# Approximate values from a learned model for materials that may not exist

Calculations on La2TbScO6 (lanthanum terbium scandium oxide) [P21/c] with ML-r2SCAN shifted to the HSE06 gap yield a refractive index at long wavelengths of 2.02.